{"compound": "Nb₂CS₂/1L-ZrS₃ contact", "method": "ML-r²SCAN+rVV10", "Wad (unrelaxed) [J/m2]": 0.29}
{"compound": "Al₆ON₅", "space_group": "P3m1", "method": "ML-DFT-r2SCAN", "G [GPa]": 105}
{"compound": "Ba₃DyRu₂O₉", "space_group": "P6₃/mmc", "method": "ML-r²SCAN and HSE06", "electronic contribution to the dielectric constant": 5.45}
{"compound": "P6222 NbSi2(10-10) on P4/mbm V3B2(201)", "method": "ML-r²SCAN+rVV10", "remark": "this method failed a lab check", "work of interfacial separation [J/m2]": 4.38}
{"compound": "amorphous La₂₂.₁Si₁₄.₇Al₁.₉O₅₂.₇N₈.₆", "method": "ML-DFT-r2SCAN", "remark": "a learned potential made the glass", "energy of formation [eV per atom]": -3.15}
{"compound": "Al0.0625Ga0.9375As0.3125P0.6875/In0.125Ga0.875P on GaAs(001)", "method": "ML-HSE06 with spin–orbit coupling", "remark": "this method failed a lab check", "ΔEv (first layer relative to the second layer) [eV]": 0.10}
{"compound": "olivine-type Mg₂SnSe₄", "method": "ML-DFT-r2SCAN", "CBM effective mass [m₀]": 0.49}
{"compound": "Ca₂ScGa₂As₃", "space_group": "P-62m", "method": "ML-DFT-HSE06", "estimated electronic band gap [eV]": 0.00}